Calculated results with some random noise added

approximate HSE06 gives a single Mg atom replacing In immediately neighbouring a single Mg atom replacing In in bixbyite In2O3 a binding energy of the -2 complex of -0.33 eV.
approximate HSE06 predicts that zinc substituting for gallium paired with a Li_i interstitial in zinc-blende GaAs has a binding energy of the neutral pair of 1.5 eV.
approximate HSE06 gives titanium on the hafnium site next to a vacancy on the oxygen site in HfO2 (Pca21) a binding energy (attraction positive) for Ti_Hf(-2) + v_O(0) → Ti_Hf–v_O(-2) of -0.07 eV.
approximate HSE06 gives the nearest-neighbour configuration of the F_O substitutional defect and F on the O sublattice in β-Ga2O3 a complex binding energy with E_F at mid-gap of -0.08 eV.
approximate HSE06 predicts that Be on Al's site next to Zn on Al's site in wurtzite AlN has a binding energy when E_F lies at the conduction band's bottom of -0.64 eV.
approximate HSE06 gives a C vacancy in diamond (C) a transition level above valence band (-1/-2) of 4.74 eV.
approximate HSE06 gives Br interstitial carrying total charge +1 in WS2 (P63/mmc) (bulk 2H) a migration barrier (within the (0 0 1) plane) of 0.04 eV.
approximate r2SCAN predicts that Ru(i) carrying total charge 0 in WSe2 (P63/mmc) (bulk 2H, unpaired electrons: 2) has an activation energy for migration (within the (0 0 1) plane) of 0.79 eV.
approximate HSE06 gives the C_B substitutional defect adjacent to a single C atom replacing B in bulk hexagonal BN a position of the +2/+1 level above the VBM of 2.1 eV.
approximate HSE06 predicts that the B_Si-O_i pair in 4H-SiC (remark: B_Si–O_i(+1) can rearrange into a lower defect; B_Si–O_i can rearrange into a lower defect) has a complex binding energy, B_Si(0) + O_i(+1) → B_Si–O_i(+1) of 2.18 eV.
approximate HSE06 gives chlorine substituting for oxygen paired with a Mg_Cu substitution in cuprite Cu2O (remark: Cl_O–Mg_Cu can rearrange into a lower defect; the host may rearrange around Cl_O(-1)) a binding energy (positive if they attract) (Cl_O(-1) + Mg_Cu(0) → Cl_O–Mg_Cu(-1)) of 0.79 eV.
approximate HSE06 gives substitutional Ca on the Al site immediately neighbouring one C atom in place of a host O atom in α-Al2O3 (R-3c) (remark: the host may rearrange around C_O–Ca_Al(+3); C_O(+4) may not be converged) a charge-conserving binding energy for C_O(+4) + Ca_Al(-1) → C_O–Ca_Al(+3) of 3.38 eV.